Surrogate-model predictions

Task: estimate the ML-r2SCAN+rVV10 result for Pb(111) on Ga-ended Ti2GaC(0001) (211 MAX structure) (remark: this method has passed no lab check, and failed one on pairs that react).
Answer: work of separation 1.29 J/m²